ML-r2SCAN+rVV10 predicts that tetragonal Y2Te3Pd3Rh (P4/mmm) has a reflectance (633 nm) of 42.0 %.
ML-r2SCAN predicts that Sc7NbBi7HPt8 (Pm) has a reflectance (633 nm) of 52.0 %.
ML-r2SCAN predicts that hexagonal Zn14NiBi (P-6m2) has a reflectance (633 nm) of 74.9 %.
ML-r2SCAN gives monoclinic La2NiSi (P2_1/m) a reflectance (633 nm) of 51.2 %.
ML-r2SCAN predicts that trigonal Y6Ni8Sn3Ir3Au (P3m1) has a reflectance (633 nm) of 56.1 %.
ML-r2SCAN predicts that tetragonal Ba4Pd2N (I4/mmm) has a reflectance (633 nm) of 37.2 %.
ML-r2SCAN predicts that Ba40In6Ga5Te4 (C2/m) has a reflectance (633 nm) of 49.5 %.
ML-r2SCAN predicts that tetragonal Zr6MnMg (I4/mmm) has a reflectance (633 nm) of 60.9 %.
ML-r2SCAN gives orthorhombic BiHf2Se (Pnma) a reflectance (633 nm) of 47.0 %.
ML-r2SCAN gives triclinic IrPtGe6S2 (P-1) a reflectance (633 nm) of 45.4 %.
ML-r2SCAN gives CaCu3Si2 (P42/nnm) a reflectance (633 nm) of 58.2 %.
ML-r2SCAN gives monoclinic Mg3Nb2Bi3Te (C2/m) a reflectance (633 nm) of 45.7 %.
ML-r2SCAN predicts that tetragonal YAuSi (P4/nmm) has a reflectance (633 nm) of 50.4 %.
ML-r2SCAN gives tetragonal Ca2RhAg (P4/mmm) a reflectance (633 nm) of 71.8 %.
ML-r2SCAN predicts that tetragonal Ru2Pd2AsP (P4mm) has a reflectance (633 nm) of 50.2 %.
ML-r2SCAN gives monoclinic Ti2Ni3Al (Cm) a reflectance (633 nm) of 51.0 %.
ML-r2SCAN gives Sc2TiAl2B3H (Cmcm) a reflectance (633 nm) of 50.1 %.
ML-r2SCAN+rVV10 predicts that trigonal NaSc28As24Te8 (P-3m1) has a reflectance (633 nm) of 39.0 %.
ML-r2SCAN gives Pd8As2S (C2/m) a reflectance (633 nm) of 53.1 %.
ML-r2SCAN gives tetragonal Mg2Ti6MoRu3 (P4/mmm) a reflectance (633 nm) of 57.2 %.
ML-r2SCAN gives La2Al2SiAgPd4 (Pmmm) a reflectance (633 nm) of 55.3 %.
ML-r2SCAN gives trigonal Cu3ZnAl2 (P-3m1) a reflectance (633 nm) of 64.3 %.
ML-r2SCAN predicts that monoclinic La2SeMgP4 (P2/m) has a reflectance (633 nm) of 34.2 %.
ML-r2SCAN predicts that hexagonal terbium dialuminide (P6/mmm) has a reflectance (633 nm) of 50.5 %.
ML-r2SCAN gives tetragonal Mg18In2Fe3Ag (P4/mmm) a reflectance (633 nm) of 73.3 %.
ML-r2SCAN predicts that tetragonal TmIn3Ag2SnPt (P4/mmm) has a reflectance (633 nm) of 66.2 %.
ML-r2SCAN predicts that monoclinic ScTi5C5 (C2/m) has a reflectance (633 nm) of 46.4 %.
ML-r2SCAN predicts that tetragonal Y5SiLi4 (P4/mmm) has a reflectance (633 nm) of 51.4 %.
ML-r2SCAN gives RhNi2Ga2 (Pmmn) a reflectance (633 nm) of 58.9 %.
ML-r2SCAN predicts that orthorhombic Ac2Mg3Ga17Ir3Pt6 (Immm) has a reflectance (633 nm) of 54.3 %.
ML-r2SCAN predicts that tetragonal GaSnPPd7 (P4mm) has a reflectance (633 nm) of 61.0 %.
ML-r2SCAN predicts that orthorhombic YbRhSi2 (Pnma) has a reflectance (633 nm) of 46.6 %.